Rough figures, taken from calculations and perturbed at random

| Crystal | Symmetry | System | Method | Remark | Result |
|---|---|---|---|---|---|
| cubic Sc2O3 | Ia-3 | Zr on Sc's site next to Zr on Sc's site | approximate DFT-HSE06 | - | charge-state transition level (2+/0) referenced to the VBM 4.99 eV |
| 3C-carborundum | F4̄3m | oxygen-for-carbon substitution next to a carbon antisite on the silicon site | approximate DFT-HSE06 | - | pair binding energy (positive if bound) for neutral defects 2.22 eV |
| baddeleyite-type hafnium dioxide | - | zirconium-for-hafnium substitution next to a fluorine-for-oxygen substitution | approximate DFT-HSE06 | - | pair binding energy (positive if bound) for Fermi level at the host's own trapped hole's level 0.21 eV |
| c-elemental silicon | - | substitutional platinum dopant next to a substitutional arsenic dopant | approximate DFT-HSE06 | - | pair binding energy (positive if bound) for n-type limit, E_F = E_c 0.8 eV |
| zinc-blende gallium monoarsenide | F4̄3m | interstitial zinc (Znᵢ) diffusion, net charge 0 | approximate DFT-r2SCAN | - | three-dimensional migration energy 1.08 eV |
| monoclinic ZrO2 | P21/c | Al on Zr's site next to a vacancy of O | approximate DFT-HSE06 | - | pair binding energy (positive if bound) for (Al(Zr)–v(O))•• formed from Al(Zr)× + v(O)•• 0.91 eV |
| alpha-SnO | P4/nmm | Ga on Sn's site next to a vacancy of O | approximate DFT-HSE06 | - | charge-state transition level (+/−) referenced to the VBM 0.94 eV |
| CuAu-I ordered In₀.₅Ga₀.₅As | P4̄m2 | tellurium-for-arsenic substitution next to a silicon-for-gallium substitution, ordered alloy | approximate DFT-HSE06 | - | pair binding energy (positive if bound) for neutral defects -0.62 eV |
| ordered Hf₀.₅Zr₀.₅O₂ | Pc | yttrium-for-hafnium substitution next to a lanthanum-for-zirconium substitution, ordered alloy | approximate DFT-HSE06 | the host may rearrange around La_Zr–Y_Hf(+1); the host may rearrange around La_Zr(+1) | pair binding energy (positive if bound) for (La(Zr)–Y(Hf))• formed from La(Zr)• + Y(Hf)× 1.04 eV |
| α-quartz SiO2 | P3221 | B on Si's site next to Mg on Si's site | approximate DFT-HSE06 | the host may rearrange around Mg_Si(0) | pair binding energy (positive if bound) for neutral defects 2.89 eV |
| rutile germanium oxide | P4₂/mnm | interstitial phosphorus (Pᵢ) diffusion, triply positive | approximate DFT-HSE06 | - | three-dimensional migration energy 2.63 eV |
| zinc-blende SiGe | F-43m | C on Si's site next to a vacancy of Ge, an ordered alloy | approximate DFT-HSE06 | C_Si–v_Ge(-1) can rearrange into a lower defect; C_Si(0) can rearrange into a lower defect; v_Ge(-1) can rearrange into a lower defect | pair binding energy (positive if bound) for (C(Si)–v(Ge))′ formed from C(Si)× + v(Ge)′ 0.36 eV |